1. In0.9375Al0.0625As0.125P0.875–AlAsSb (Sb content 87.5%) heterointerface on In0.375Al0.625As(001): ML-HSE06 + spin-orbit coupling (remark: this method failed a lab check) valence-band edge of In0.9375Al0.0625As0.125P0.875 above that of AlAs0.125Sb0.875 -0.81 eV